Properties predicted by machine learning for materials that may not exist.

Compound; Space group; System; Functional; Solution energy relative to the elemental solute [eV]
hafnium (Hf); P6_3/mmc, #194; dilute-limit Si incorporation; ML-r²SCAN; -0.6
Mo; Pm-3n; dilute Pd solute; ML-r²SCAN; 0.2
fcc gold; -; dilute-limit Mn incorporation; ML-r²SCAN; -0.9
yttrium (Y); Im-3m, #229; dilute-limit Al incorporation; ML-r²SCAN; -0.7